# Neural-network predictions for materials that may not exist (not calculations)

Calculations on SrSi7N10 (space group Pba2) with ML-r2SCAN yield an ε(0) of 13.6. With ML-r2SCAN+rVV10, we obtain for Hf–Zr–O–N glass (25.4 at.% Hf, 13.1 at.% Zr, 30.8 at.% O and 30.8 at.% N) (remark: a learned potential made the glass) a mass density (ρ) of 8.55 g/cm³. With ML-r2SCAN+rVV10, we obtain for the Ti(0001)/CaF2(111) interface (remark: this method failed a lab check) a reversible work per unit area to separate the interface into two free surfaces of 0.81 J m⁻². Calculations on V3MoRu2 (space group P2/m) with ML-r2SCAN yield a formation enthalpy of -0.28 eV atom⁻¹.